Compound & Symmetry & Method & Estimated band gap [eV] \\
\hline
monoclinic Co2VO4 & Cm & ML-HSE & 2.16 \\
trigonal AlSnPO6 & P312 & ML-HSE & 4.37 \\